Task: estimate the ML-HSE06 result for a Bi$_{2}$HgO$_{4}$(1 1 $\bar{1}$) slab (P2$_{1}$/c, No. 14) (from the bulk band edges).
Answer: VBM depth below vacuum 5.83 eV

Q: What does an ML model of a dielectric-dependent hybrid + spin-orbit coupling give for La0.5Y0.5ScO3/LaScO3 on KTa0.5Sb0.5O3(001) (remark: this method failed a lab check)?
A: The electron barrier from La$_{0.5}$Y$_{0.5}$ScO$_{3}$ into LaScO$_{3}$ is -0.11 eV.